Surrogate-model predictions

monoclinic HfO2 in P21/c, As substituting for Hf with substitutional Lu on the Hf site as its nearest neighbour by ML-HSE06 (remark: shallow levels aren't counted) -> transition level for 0/-2 relative to the VBM 3.5 eV
hexagonal La2O3 in P-3m1, nearest-neighbor pair of a lithium interstitial and oxygen on the lanthanum site by ML-HSE06 (remark: shallow levels aren't counted) -> thermodynamic -2/-3 level above the valence band 4.04 eV
HfZrO4 in Pc, Be_i defect and the Mg_Zr substitutional defect on neighbouring sites, an ordered alloy by ML-estimated HSE06 (remark: shallow levels aren't counted) -> thermodynamic charge transition level (+2/0) from the valence band 0.72 eV
wurtzite BeO, P_O-Y_Be complex by estimated HSE06 (remark: shallow levels aren't counted) -> transition level above valence band (+2/+1) 2.4 eV